Estimates, from a fitted model

For each compound: ML-estimated formation enthalpy [eV/atom]; ML-estimated thermal conductivity k [W/m·K]; ML-estimated melting point [K]
RbLuF4 | -3.94 2.24 1308
CrMn3 (Pmmn, orthorhombic) | -0.06 8.1 1519
GaFe2H16Cl3O10 | -1.18 1.78 627
ScAs2P | -0.71 9.8 1181
Fe0.8Mn0.2S1.33 | -0.63 4.18 1305
Co3Ge4 (C2/m, monoclinic) | -0.18 14.2 1169
Te2PbO3 | -1.00 1.31 964
dipotassium tetrasulfide | -0.80 1.28 628